ML estimates for known or invented materials (not first-principles results).

Calculations on Cu3Ti2GaO6 (P63/mcm) with ML-r2SCAN yield a net spin moment of 0.000 μB/atom.

Calculations on Ir5Ge (I4/m) with ML-r2SCAN yield a C_abs/V of a small sphere in water (700–1350 nm) of 2.60 μm²/μm³.

With ML-r2SCAN, we obtain for Hf4Mn3Zn8Ga3 (Cmme) a spectral reflectance R(λ) at 450 nm of 50.9 %.

Calculations on Cd3InPt3Br (Pm-3m) with ML-r2SCAN+rVV10 yield a theoretical density of 11.3 g/cm^3.

Calculations on Ca14Mg2Zn21Cd3Sn32As8 (P4/mmm) with ML-r2SCAN yield an interband contribution to ε2 at 0.75 eV of 28.2.

Calculations on Y2AlS (Amm2) with ML-r2SCAN yield a negative ratio of transverse to axial strain of 0.242.

Calculations on La18MgIn2Co3 (Ama2) with ML-r2SCAN yield an interband contribution to ε2 at 1 eV of 51.4.

Calculations on Ti4WIn3 (P4/mmm) with ML-r2SCAN yield an E_coh (SOC) of 4.30 eV per atom.

Calculations on P2Te3 (P-3m1) with ML-r2SCAN+rVV10 yield an energy separation between the two highest valence bands of 0.191 eV.

Calculations on CaSb2O4 (P42/mbc) with ML-r2SCAN yield an αe of 2.75.

With ML-r2SCAN, we obtain for Ti4MnIr (P4/mmm) a Fermi-level density of states of 0.97 per eV per atom.

With ML-r2SCAN, we obtain for La3MnScS7 (P63) (at T = 300 K) a percentage of lattice thermal conductivity from wave-like tunnelling of 16.3.

With ML-r2SCAN with spin–orbit coupling, we obtain for C15H14O4S (P-1) a spin-orbit-induced spin splitting in the conduction band of 0.0 meV.

Calculations on BiCoRhO6 (P312) with ML-r2SCAN+U yield a bare conduction-electron plasma energy Ep of 1.85 eV.

With ML-r2SCAN, we obtain for Ni4CBi2 (I4/mmm) an elastic modulus c66 of 44.8 GPa.

Calculations on Mg2IrGa (P63/mmc) with ML-r2SCAN yield a solar absorptivity of the opaque material of 41.6 %.